ML-r²SCAN predicts that crystalline AgIr on amorphous ZrO2 with 2 O/nm² between them (remark: a learned potential made the glass) has an unrelaxed work of adhesion of 1.98 J m⁻².

ML-r²SCAN predicts that a Mo₃Ti/a-Al₂O₃ stack, with 2 O/nm² at the interface (remark: a learned potential made the glass) has an unrelaxed work of adhesion of 2.43 J m⁻².

ML-r²SCAN predicts that a largely disordered HfPt/a-Al₂O₃ stack (remark: a learned potential made the glass) has an unrelaxed work of adhesion of 3.83 J m⁻².

ML-r²SCAN predicts that an Os/a-HfSiO₄ stack (remark: a learned potential made the glass) has an unrelaxed work of adhesion of 1.08 J m⁻².

ML-r²SCAN gives a crystalline W₃Ir/a-Al₂O₃ stack (remark: a learned potential made the glass) an unrelaxed work of adhesion of 2.58 J m⁻².

ML-r²SCAN gives a Rh₃Fe/a-HfSiO₄ stack (remark: a learned potential made the glass) an unrelaxed work of adhesion of 0.99 J m⁻².

ML-r²SCAN predicts that a crystalline Ti₃ZrN₄/a-SiO₂ stack (remark: a learned potential made the glass) has an unrelaxed work of adhesion of 0.94 J m⁻².

ML-r²SCAN gives a largely disordered Zr₃Rh/a-HfO₂ stack (remark: a learned potential made the glass) an unrelaxed work of adhesion of 3.86 J m⁻².

ML-r²SCAN predicts that a RuZr/a-HfO₂ stack (remark: a learned potential made the glass) has an unrelaxed work of adhesion of 3.27 J m⁻².

ML-r²SCAN gives crystalline Hf3Al on amorphous HfO2 (remark: a learned potential made the glass) an unrelaxed work of adhesion of 3.86 J m⁻².

ML-r²SCAN gives a crystalline Ta₃ScN₄/a-HfO₂ stack (remark: a learned potential made the glass) an unrelaxed work of adhesion of 1.61 J m⁻².

ML-r²SCAN predicts that an IrHf/a-Al₂O₃ stack (remark: a learned potential made the glass) has an unrelaxed work of adhesion of 3.19 J m⁻².

ML-r²SCAN predicts that a crystalline Zr₃WC₄/a-Al₂O₃ stack, with 2 O/nm² at the interface (remark: a learned potential made the glass) has an unrelaxed work of adhesion of 2.94 J m⁻².

ML-r²SCAN gives a crystalline Ga₃Sc/a-ZrO₂ stack, with 2 O/nm² at the interface (remark: a learned potential made the glass) an unrelaxed work of adhesion of 2.95 J m⁻².

ML-r²SCAN predicts that Mg3Ta on amorphous ZrO2 (remark: a learned potential made the glass) has an unrelaxed work of adhesion of 2.01 J m⁻².

ML-r²SCAN predicts that a BeHf/a-SiO₂ stack (remark: a learned potential made the glass) has an unrelaxed work of adhesion of 3.09 J m⁻².

ML-r²SCAN predicts that a crystalline Mo₃ScN₄/a-HfO₂ stack (remark: a learned potential made the glass) has an unrelaxed work of adhesion of 2.17 J m⁻².

ML-r²SCAN gives crystalline Nb3BeC4 on amorphous HfO2 with 4.5 O/nm² between them (remark: a learned potential made the glass) an unrelaxed work of adhesion of 3.25 J m⁻².

ML-r²SCAN gives a Ru₃Zn/a-Al₂O₃ stack, with 4.5 O/nm² at the interface (remark: a learned potential made the glass) an unrelaxed work of adhesion of 2.03 J m⁻².

ML-r²SCAN gives a crystalline W₃Ba/a-HfO₂ stack (remark: a learned potential made the glass) an unrelaxed work of adhesion of 2.55 J m⁻².

ML-r²SCAN gives largely disordered W3La on amorphous Al2O3 (remark: a learned potential made the glass) an unrelaxed work of adhesion of 3.42 J m⁻².

ML-r²SCAN gives crystalline Ta3Cu on amorphous Al2O3 with 4.5 O/nm² between them (remark: a learned potential made the glass) an unrelaxed work of adhesion of 2.49 J m⁻².

ML-r²SCAN gives a Mg₃Ti/a-HfSiO₄ stack (remark: a learned potential made the glass) an unrelaxed work of adhesion of 1.44 J m⁻².

ML-r²SCAN predicts that crystalline Al3Mo on amorphous ZrO2 with 7 O/nm² between them (remark: a learned potential made the glass) has an unrelaxed work of adhesion of 2.75 J m⁻².

ML-r²SCAN predicts that largely disordered ZrAl on amorphous ZrO2 with 7 O/nm² between them (remark: a learned potential made the glass) has an unrelaxed work of adhesion of 3.21 J m⁻².

ML-r²SCAN predicts that an AlOs/a-ZrO₂ stack (remark: a learned potential made the glass) has an unrelaxed work of adhesion of 2.73 J m⁻².

ML-r²SCAN gives a HfW/a-Al₂O₃ stack, with 4.5 O/nm² at the interface (remark: a learned potential made the glass) an unrelaxed work of adhesion of 3.00 J m⁻².

ML-r²SCAN predicts that largely disordered PbTa on amorphous HfO2 (remark: a learned potential made the glass) has an unrelaxed work of adhesion of 0.88 J m⁻².

ML-r²SCAN gives a crystalline W₃YN₄/a-SiO₂ stack (remark: a learned potential made the glass) an unrelaxed work of adhesion of 1.10 J m⁻².

ML-r²SCAN gives a crystalline MoV/a-HfO₂ stack, with 7 O/nm² at the interface (remark: a learned potential made the glass) an unrelaxed work of adhesion of 2.79 J m⁻².

ML-r²SCAN gives a Mo₃Os/a-ZrO₂ stack (remark: a learned potential made the glass) an unrelaxed work of adhesion of 3.04 J m⁻².

ML-r²SCAN gives a La₃Nb/a-HfSiO₄ stack (remark: a learned potential made the glass) an unrelaxed work of adhesion of 2.70 J m⁻².